Read every value below as a machine-learned estimate of what the stated method would give, not as a calculation or measurement. Some random noise has been added.

The estimated HSE06 number for the pair binding energy (energy of the isolated neutral defects minus that of the neutral pair) of the nearest-neighbour configuration of one Pt atom in place of a host Mo atom and C on the S sublattice in bulk 2H-MoS2 is 1.4 eV.
Here the work of separation for an overlayer of Cu(001) on valentinite-type Sb2O3(100) with S at a coverage of 0.81 ML at the buried interface (remark: this method failed a lab check: a work of adhesion's change between two substrates) is given by estimated r2SCAN+rVV10 as 0.40 J/m2.
[estimated r2SCAN] The segregation energy (best interface site versus semiconductor bulk, negative values favour pile-up) for interstitial H at the Si(001) face beneath a layer of Y5Sn3 (remark: an idealized interface) is -1.24 eV.
In the case of Pd(111) deposited over Zr at a coverage of 0.38 ML on CrB-type VB(111) (remark: not checked against measurements), the relaxed work of separation (cost per unit area of detaching the film, with the impurity on the more favourable face) from estimated r2SCAN is 3.2 J/m².
With the estimated HSE06 functional, the binding energy (energy released when two neutral defects form a neutral pair) for La at a site normally held by Si and the H interstitial side by side in SiGe (F-43m) works out to 2.1 eV.
The estimated HSE06 data give the complex binding energy (sum of the two neutral formation energies minus that of the neutral pair) for substitutional Si on the O site with a vacancy left by a missing Cu atom as its nearest neighbour in cuprite Cu2O as 0.7 eV.
Evaluating the pair binding energy for Y at a site normally held by Si paired with a single Te atom replacing Si at nearest-neighbour distance in Si (Fd-3m) (remark: all defects neutral) with estimated HSE06 gives 2.6 eV.
System: an interstitial Zr atom at the buried interface of Ta3Sn-covered Si(111) (remark: an idealized interface); functional: estimated r2SCAN; interface segregation energy (lowest-energy interface site minus semiconductor bulk site): -2.57 eV.
Q: What is the estimated r2SCAN+rVV10 relaxed work of separation (impurity left on the energetically preferred surface) for Be(0001) on NiSi2(110) (fluorite structure) with 12.2 O atoms per square nanometre between them (remark: this method has passed no lab check, and failed one on pairs that react)? A: 0.7 J/m².
Evaluating the incremental interstitial binding energy for an interstitial Mo atom added to the dopant-decorated vacancy Se3V in germanium (remark: all defects neutral) with estimated HSE06 gives 1.7 eV.
System: the Fe interstitial at an interface site in the GdSi/Si(110) stack (remark: an idealized interface); functional: estimated r2SCAN; segregation energy (minimum dopant energy over interface sites minus its energy within the semiconductor): -2.73 eV.
The estimated HSE06 number for the defect-defect binding energy of substitutional Te on the Ge site paired with Si on the Ge sublattice at nearest-neighbour distance in germanium (remark: all defects neutral) is 0.30 eV.
Note that the estimated HSE06 binding energy (neutral pair relative to its separate neutral parts, positive if bound) for a single vanadium interstitial directly beside P on a host lattice site in Ge is 0.76 eV.
For a substitutional Sr atom and an interstitial Ag atom on neighbouring sites in germanium, the pair binding energy (energy of the isolated neutral defects minus that of the neutral pair) expected from estimated HSE06 is 2.4 eV.
Estimated HSE06 predicts the pairwise binding energy for a defect pair in Ge with a vacant Ge site next to the Be-on-Ge substitution (remark: all defects neutral) to be 0.5 eV.
The entry for the S-on-O substitution next to interstitial N in Y2O3 records the estimated HSE06 neutral-state binding energy as 0.8 eV.
Density functional theory with estimated r2SCAN puts the relaxed adhesion energy (work per area to split the interface, minimized over which surface keeps the impurity) for Au(111) on NbN(001) (rock salt structure) with an amount of H equivalent to 0.62 ML where the two meet (remark: not checked against measurements) at 0.4 J/m2.
According to estimated HSE06, the defect binding energy (pair and separate parts all uncharged, positive means bound) for an extra Co atom between lattice sites and a single Zr atom replacing Ga in adjacent positions in the GaP (F-43m) lattice equals 1.18 eV.
